Estimates, from a fitted model

ML-estimated lattice constant c [Å]:
rhombohedral NiMn4LiGe2 (R-3m, no. 166) 9.68
tetragonal EuFSZn (P4/nmm, no. 129) 9.67
hexagonal CoAl3Er3Ge2 (P-62m, no. 189) 4.052
hexagonal Zr3GaTa2 (P63/mmc, no. 194) 9.47
HoMnOSb (P4/nmm) 9.82
tetragonal F5MnTl2 (P4/mmm, no. 123) 6.95
hexagonal Ti5.016Si2.824B0.152Ga0.008 (P63/mcm, no. 193) 5.07
Sr3ScRhO6 (R-3c) 11.78
tetragonal ZnH4Pb2Br2O4 (P4mm, no. 99) 6.23
LiH6Te (R-3) 9.68
CeSc0.44In0.44Sb (I4/mmm) 10.88
tetragonal N2H8SBr6 (I41/amd, no. 141) 9.33
hexagonal Pr3TeBr3O6 (P63/m, no. 176) 6.83
tetragonal ErBrO (P4/nmm, no. 129) 8.67
Ba3AlRhO6 (R-3c) 12.45
rhombohedral IrAgF6 (R-3, no. 148) 12.35